Approximate values from a learned model for materials that may not exist (not simulated directly):

Compound  Theory  Remark  Schottky barrier height for electrons [eV]
1L ZrSe2 on a MoSi2(110) electrode  ML-r²SCAN+rVV10 with HSE06 band edges  this method failed a lab check  0.3
1L WSi2N4 on a Ga(010) electrode  ML-r²SCAN+rVV10 with HSE06 band edges  this method failed a lab check  1.4
1L MoS2 on a Ta(111) electrode  ML-r²SCAN+rVV10 with HSE06 band edges  this method failed a lab check  0.7
1L ZrS2 on a TiC(100) electrode  ML-r²SCAN+rVV10 with HSE06 band edges  this method failed a lab check  0.3
1L ZrNCl on a Ru(0001) electrode  ML-r²SCAN+rVV10 with HSE06 band edges  this method failed a lab check  0.1
monolayer Bi2Se3 on Ag(111)  ML-r²SCAN+rVV10 with HSE06 band edges  this method failed a lab check  -0.9
1L InSe on a TiTe2 electrode  ML-r²SCAN+rVV10 with HSE06 band edges  this method failed a lab check  0.9
1L antimonene on a Cu(110) electrode  ML-r²SCAN+rVV10 with HSE06 band edges  this method failed a lab check  0.7
1L MoSSe (Se side down) on a Ti2CCl2 electrode  ML-r²SCAN+rVV10 with HSE06 band edges  this method failed a lab check  1.1
1L PtTe2 on a Pd(111) electrode  ML-r²SCAN+rVV10 with HSE06 band edges  this method failed a lab check  1.0
1L ZrS2 on a NiSi2(110) electrode  ML-r²SCAN+rVV10 with HSE06 band edges  this method failed a lab check  0.3
1L Sb2Te3 on a Cd(0001) electrode  ML-r²SCAN+rVV10 with HSE06 band edges  this method failed a lab check  -0.3
1L h-BN on a Sb(0001) electrode  ML-r²SCAN+rVV10 with HSE06 band edges  this method failed a lab check  3.1
monolayer ZrNCl on HfSiS  ML-r²SCAN+rVV10 with HSE06 band edges  this method failed a lab check  0.3
1L PdS2 on a Ni(100) electrode  ML-r²SCAN+rVV10 with HSE06 band edges  this method failed a lab check  0.8
1L WS2 on a Cd(0001) electrode  ML-r²SCAN+rVV10 with HSE06 band edges  this method failed a lab check  0.3